ML-r²SCAN+rVV10 gives bilayer FeTe (remark: this method failed a lab check) a separation energy per unit area of 0.324 J m⁻². ML-r²SCAN with HSE06 band edges predicts that the S(i) defect in Ag1 Ca1 S4 Sb1 (P2_1/c) (optimal growth conditions for forming the defect) (remark: further charges may be stable) has a defect formation enthalpy with the Fermi energy at midgap of 0.94 eV. ML-r²SCAN0 predicts that Ga1 S6 Tl3 (Cmc2_1) has a static dielectric constant of 19.7. an ML model of a dielectric-dependent hybrid+SOC gives the junction between β-(AlxIn1−x)2O3 (x = 0.125) and β-(InxGa1−x)2O3 (x = 0.25), strained to β-In0.5Ga1.5O3 (010) (remark: this method failed a lab check) a VBO (β-Al0.25In1.75O3 − β-In0.5Ga1.5O3) of 0.19 eV.